Rough figures, taken from calculations and perturbed at random.

Going by approximate HSE06 with spin–orbit coupling, the shift of the electron barrier for As in a void on the film side of the a-Ti$_{0.50}$Si$_{0.50}$/Si interface (wide sample 2, site 3, coordinated by 1 Ti and 6 Si) should be about 0.00 eV.
Approximate hybrid DFT (HSE06) segregation energy (from the interior of In0.5Al0.5P) for an interstitial copper atom at the interface of In$_{0.5}$Al$_{0.5}$P grown on (001)-oriented In$_{0.5}$Ga$_{0.5}$P (1.55×10¹⁴ per cm²): 0.01 eV.
Approximate DFT (r2SCAN) | Hf on amorphous SiO2 (remark: a learned potential made the glass) | unrelaxed work of separation | about 3.2 J/m²
Property: partition energy (inside Si0.5Ge0.5 less inside Si); system: H as an interstitial at the interface of Si0.5Ge0.5 on Si(110) (1.19×10¹⁴ per cm²) (remark: the alloy is an ordered stand-in); approximate DFT (r2SCAN) value: about 0.00 eV.
Q: What is the approximate HSE06 with spin–orbit coupling shift of the electron barrier for silicon contacted by amorphous Ti$_{0.62}$Si$_{0.38}$ (sample 2) with In in place of Si at site 4 of plane 3 (4 neighboring Si atoms)? A: 0.27 eV.
The approximate HSE06 with spin–orbit coupling hole barrier from the first layer into the second for a GaAs/InGaP (81.25% In) heterostructure, coherently strained to (001)-oriented GaAs$_{0.75}$Sb$_{0.25}$ is about 0.3 eV.
Here the shift of the electron barrier for As_Si at the a-Ti$_{0.50}$(Si,Ge)0.50/Si$_{0.5}$Ge$_{0.5}$ interface (wide sample 2, layer 5, site 1, nearest neighbors: 1 Ge, 3 Si) is given by approximate HSE06 with spin–orbit coupling as -0.5 eV.
With approximate PBE0, the transition level above valence band (0/-1) for the (F$_{\mathrm{O}}$–Zr$_{\mathrm{Al}}$) defect complex in corundum (Al$_2$O$_3$) is 7.03 eV.
The table lists the approximate hybrid DFT (HSE06) segregation energy (from the interior of Ge) for Cu in an interfacial interstitial site of the GaAs/Ge(001) heterostructure (1.55×10¹⁴ per cm²) (remark: another sort of site lies lower) as about -0.1 eV.
With exchange and correlation described by approximate r²SCAN+rVV10 with HSE06 band edges, the conduction offset (film less substrate) for a WS$_2$(0001)/6H SiC(0001)B stack is -1.38 eV.
Evaluating the upper bound on the migration barrier (in all three dimensions) for Hf interstitial migration in tetragonal O$_2$Ti (#136, rutile, net charge +4) (remark: In r2SCAN a form with the displaced host atom further from the guest, or the host further rearranged, lies up to 0.6 eV below the lowest compact form) with approximate DFT (r2SCAN) gives 1.77 eV.
Our approximate DFT (r2SCAN) estimate of the segregation energy (from the interior of Si0.5Ge0.5) for S in place of Ge or Si at the interface of Si0.5Ge0.5 on Ge(001) (1.55×10¹⁴ per cm²) (remark: the alloy is an ordered stand-in) is about 0.08 eV.
Entry for an YOF(0001)/CsICl$_2$(01$\bar{1}$2) stack: approximate r²SCAN+rVV10 with HSE06 band edges valence offset (film less substrate) = about -0.4 eV.
The short answer is that the approximate DFT (r2SCAN) binding energy (positive if they attract) (Mg_Si(-1) + Mg_Si(-1) → Mg_Si–Mg_Si(-2)) for the (Mg$_{\mathrm{Si}}$–Mg$_{\mathrm{Si}}$) defect complex in beta-N$_4$Si$_3$ (#176) is 0.19 eV.
